According to ML-DD-RSH-CAM with spin-orbit coupling, monoclinic Ba₃SrHgWO₈ (space group P2₁/c) has a predicted energy gap of 4.82 eV. At the ML-HSE06 level, orthorhombic KVO₃·H₂O (space group Pnma) shows a predicted energy gap of 4.77 eV.